Estimated by a model fitted to DFT

| compound | space group | case | functional | remark | result |
|---|---|---|---|---|---|
| m-hafnia | - | La on the Hf site paired with Na on the Hf site | ML-hybrid DFT (HSE06) | shallow levels aren't counted | trap level Et − Ev (2-/4-) 2.14 eV |
| HfZrO4 | Pc | C on Hf's site next to Cd on Hf's site, an ordered alloy | ML-estimated hybrid DFT (HSE06) | shallow levels aren't counted | trap level Et − Ev (4-/6-) 5.27 eV |
| wurtzite aluminum nitride | - | Na on the Al site paired with Ti on the Al site | ML-hybrid DFT (HSE06) | shallow levels aren't counted | trap level Et − Ev (-/2-) 4.72 eV |